# Predictions of a model fitted to DFT for materials that may not exist (not simulated directly)

Calculations on Si0.48Hf0.28Zr0.24O0.633N0.911 glass with ML-r²SCAN+rVV10 (remark: a learned potential made the glass) yield a modulus of elasticity of 155 GPa. Calculations on a (110) slab of NbPdAl in #63 with ML-r2SCAN yield a vacuum work function of 4.3 eV. With ML-r2SCAN, we obtain for the (100) surface of Ba3MgO4 in Pmc21 a specific surface energy of 0.6 J/m². Calculations on Sr3Mn2InN2 in P4/mmm with ML-r2SCAN yield a formation enthalpy of -0.7 eV/atom. With ML-r²SCAN with HSE06 band edges, we obtain for the interface between PdCu and Si (111) (remark: this method failed a lab check) a Schottky barrier height for electrons of 0.6 eV. With ML-HSE06, we obtain for a P vacancy in C21H19P in #1 (remark: further charges may be stable) a (0/-) thermodynamic transition level above the valence band edge of 3.2 eV. With ML-r²SCAN with HSE06 band edges, we obtain for Fe3Pt on SiGe(110) (remark: this method failed a lab check) a Schottky barrier height for electrons of 0.7 eV. Calculations on LiCd2InTe4 in Pmn21 with ML-r²SCAN+rVV10 yield a G-modulus of 12 GPa. With ML-r²SCAN+rVV10, we obtain for Te3S in C2/m a plasma frequency ωp of 8.7 eV. With ML-r²SCAN+rVV10, we obtain for Si0.62Al0.31Sr0.07O0.61N0.777 glass (remark: a learned potential made the glass) a gravimetric density of 3.1 g cm⁻³. Calculations on the interface of In0.6875Al0.3125P with Ge grown on Si(001) with ML-HSE06+SOC (remark: this method failed a lab check) yield a band offset VBM(In0.6875Al0.3125P) − VBM(Ge) of -1.1 eV. With ML-r²SCAN+rVV10 with HSE06 band edges, we obtain for SiC (110) (F-43m) deposited on Te (10-10) (P3_121) a band offset VBM(SiC) − VBM(Te) of -1.6 eV.